Learned estimates of DFT results for materials that may not exist (not simulated directly):

formula	symmetry	system	method	remark	result
(0 0 1)-oriented ZnAcSbO surface	P4/nmm, No. 129	from the bulk band edges	ML-HSE	-	ionization energy 4.56 eV
Sn2Au2TiCa	I-42d, No. 122	-	ML-HSE	-	predicted E_gap 0.51 eV
P63/mmc GaS(0001) on R-3m NaYS2(10-14), fit 2	-	-	ML-r²SCAN+rVV10 with HSE06 band edges	-	VBO (GaS − NaYS2) -0.33 eV
TcGe	P213	Tc vacancy, in the growth that favours it most	ML-r²SCAN with HSE06 band edges	further charges may be stable	defect formation energy with E_F halfway between the VBM and CBM 0.89 eV